# Values estimated by a neural network for known or invented materials (not first-principles results)

Q: What does an ML model of the study of a defect (r2SCAN, against HSE06's band edges, with one trapped carrier's self-interaction removed) give for Ta on Zr's site in ZrO2 (Pca21) (remark: further charges may be stable)?
A: The ΔEf of the defect at midgap under optimal growth conditions for its formation is -0.95 eV.

Q: What does ML-r2SCAN with HSE06 band edges give for Sr on S's site in SrPd2S3 (P41212) (in the growth that favours it most) (remark: further charges may be stable)?
A: The defect formation enthalpy with the Fermi energy at midgap is 3.15 eV.

Task: estimate the ML-r2SCAN with HSE06 band edges result for N on the O site in monoclinic BaBi2B4O10 (P21/c, no. 14) (in the growth that favours it most) (remark: further charges may be stable).
Answer: defect formation enthalpy with the Fermi energy at midgap 2.89 eV

Q: What does an ML model of the study of a defect (r2SCAN, against HSE06's band edges) give for Ag in an interstitial position in columbite-type ZnV2O6 (remark: further charges may be stable)?
A: The ΔEf of the defect at midgap under optimal growth conditions for its formation is 3.01 eV.

Task: estimate the ML model of the study of a defect (r2SCAN+rVV10, against HSE06's band edges, with one trapped carrier's self-interaction removed) result for Te on Cl's site in Tl3CdICl4 (C2/m) (remark: further charges may be stable).
Answer: ΔEf of the defect at midgap under optimal growth conditions for its formation 0.42 eV

Task: estimate the ML-r2SCAN with HSE06 band edges result for Li on the Zn site in monoclinic magnesium zinc selenide (MgZn2Se3) (Cc, no. 9) (in the growth that favours it most) (remark: further charges may be stable).
Answer: defect formation enthalpy with the Fermi energy at midgap 0.07 eV

Task: estimate the ML-r2SCAN+rVV10 with HSE06 band edges result for N on As's site in GaAs (F-43m) (in the growth that favours it most) (remark: further charges may be stable).
Answer: defect formation enthalpy with the Fermi energy at midgap 1.75 eV

Q: What does ML-r2SCAN with HSE06 band edges give for Mg on the Cu site in monoclinic copper beryllium gallium selenide (CuBeGaSe3) (Cm, no. 8) (in the growth that favours it most) (remark: further charges may be stable)?
A: The defect formation enthalpy with the Fermi energy at midgap is 0.82 eV.

Task: estimate the ML model of the study of a defect (r2SCAN+rVV10, against HSE06's band edges) result for H in an interstitial position in orthorhombic cadmium cerium selenide (CdCe2Se4) (Pnma, no. 62) (remark: further charges may be stable).
Answer: ΔEf of the defect at midgap under optimal growth conditions for its formation 1.41 eV

Task: estimate the ML-r2SCAN with HSE06 band edges result for O on F's site in CaAlSiO4F (C2/c) (in the growth that favours it most) (remark: further charges may be stable).
Answer: defect formation enthalpy with the Fermi energy at midgap -0.16 eV

Task: estimate the ML-r2SCAN with HSE06 band edges result for a Na-on-Ga antisite defect in monoclinic Na2Ga2O2SeS (Pm, no. 6) (in the growth that favours it most) (remark: further charges may be stable).
Answer: defect formation enthalpy with the Fermi energy at midgap 2.55 eV

Task: estimate the ML model of the study of a defect (r2SCAN, against HSE06's band edges) result for Cr on the Zr site in tetragonal CaZr(PO4)2 (I-4m2, no. 119) (remark: further charges may be stable).
Answer: ΔEf of the defect at midgap under optimal growth conditions for its formation 1.34 eV